Approximate values: calculated results with some random noise added.

Here the VBO (BaTiO3 relative to As2Se3) for a P4mm BaTiO3 (210)/P21/c As2Se3 (010) heterostructure is given by approximate r2SCAN+rVV10 with HSE06 band edges as -1.4 eV.
Within the approximate r2SCAN+rVV10 with HSE06 band edges approximation, the VBO (LiH relative to BaF2) for a Fm-3m LiH (100)/Fm-3m BaF2 (110) heterostructure takes the value about 4.42 eV.
For Fm-3m MgO(100) on C2/c Ba2ZnO3(001), approximate r2SCAN+rVV10 with HSE06 band edges gives the VBO (MgO relative to Ba2ZnO3) as -0.34 eV.
For a Pnma GeSe (100)/P63mc BeO (10-10) heterostructure, we find the approximate r2SCAN+rVV10 with HSE06 band edges VBO (GeSe relative to BeO) to be about 2.98 eV.
